# A fitted model's guesses for materials that may not exist

Formula & Space group & System & Functional & E_vac − E_VBM [eV] \\
\hline
monoclinic Si6Bi5AsO21(10-2) surface & #14 & - & ML-r²SCAN & 6.25 \\
cubic LiTl2GaF6(111) surface & #225 & - & ML-r²SCAN & 6.44 \\
Cu2MnTe2 & F-43m & (110) surface & ML-r2SCAN+rVV10 & 4.86 \\
trigonal MgIn3Ga3Te4S4(10-11) surface & #147 & - & ML-r2SCAN+rVV10 & 5.54 \\
NaK3S4 & I-42m & (114) surface & ML-r²SCAN & 3.27 \\
tetragonal zinc silicon arsenide(110) surface & #122 & - & ML-r²SCAN & 5.37 \\
orthorhombic ScAcO3(111) surface & #73 & - & ML-r²SCAN & 5.35 \\
C12H10MgO5S & C2/c & (100) surface & ML-r2SCAN+rVV10 & 5.11 \\